According to ML-r2SCAN+rVV10, monoclinic Y₂Ge₂O₇ (110) covered by GdScO₃ (001) (remark: this method failed a lab check) has an ideal work of separation of 1.82 J/m^2. According to ML-DFT (r2SCAN), crystalline ZnZr on amorphous ZrO2 (remark: a learned potential made the glass) has a rigid work of separation of 3.69 J/m^2.